Calculated results with some random noise added

formula	system	theory	result
β-Si3N4	O on N's site next to O on N's site	approximate HSE06	transition level below conduction band (+2/0) 2.75 eV
alpha-Ge	P atom occupying a Ge site next to a missing Ge atom	approximate HSE06	depth of the -2/-3 level below the CBM 0.41 eV